crystal & symmetry & method & fraction of incident sunlight absorbed by an opaque specimen [%] \\
\hline
La₂Pd₂Al & #71 & ML-r2SCAN & 41 \\
Ca₂Zn₂Ni₆GeN & #221 & ML-r2SCAN & 43 \\
Ti₃Os₂Zn & #164 & ML-r2SCAN & 43 \\
Y₃Dy₃PdV₂ & #189 & ML-r2SCAN & 44 \\
CaLaGaAl & #216 & ML-r2SCAN & 39 \\
Cr₄Si₃ & #57 & ML-r2SCAN & 46 \\
Sc₅CoCu₂ & #55 & ML-r2SCAN+rVV10 & 44 \\
Sr4CoZn & F-43m & ML-r2SCAN & 39 \\
CaScZrPt₂ & #119 & ML-r2SCAN & 51 \\
NiIr₄Ga₅ & #123 & ML-r2SCAN & 43 \\
LaMg₂Zn₂ & #65 & ML-r2SCAN & 32 \\
Zr₃Au₂Zn₂P₄ & #164 & ML-r2SCAN & 49 \\
La3Ta2As2N4 & I4/mmm & ML-r2SCAN & 63 \\
Bi₄Sb₃Te & #164 & ML-r2SCAN+rVV10 & 26 \\
Ca2Sn3Al3 & Pmmm & ML-r2SCAN & 23 \\
Ti₂Gd₂Ga & #65 & ML-r2SCAN & 44 \\
Y₃SbSe₂ & #164 & ML-r2SCAN & 51 \\
Pd3Al & Cmcm & ML-r2SCAN & 36 \\
Rh₈ZnGa₂ & #12 & ML-r2SCAN & 29 \\
Pt₅Si₄ & #12 & ML-r2SCAN & 46 \\
MnPt₃Ge₄ & #25 & ML-r2SCAN & 43 \\
Au₃In₄Sn & #63 & ML-r2SCAN & 21 \\
CPdCu4 & C2/m & ML-r2SCAN & 39 \\
ThMgPt & #146 & ML-r2SCAN & 40 \\